Estimated by a model fitted to DFT

- wurtzite GaN (space group P63mc), single N vacancy in the first coordination shell of S occupying one N site: estimated HSE06 (remark: shallow levels aren't counted) +2/+1 thermodynamic level (from VBM) 2.43 eV
- α-quartz SiO2, nearest-neighbor pair of a fluorine atom at an interstitial site and sodium on the silicon site: ML-predicted HSE06 (remark: shallow levels aren't counted) -1/-2 level, VBM-referenced 3.08 eV